Machine-learning estimates, not calculations

crystal; system; method; remark; transition level above valence band (0/-2) [eV]
monoclinic HfO2; barium-for-hafnium substitution neighboring a beryllium-for-hafnium substitution (BaHf–BeHf); surrogate DFT-HSE06; shallow levels aren't counted; 1.44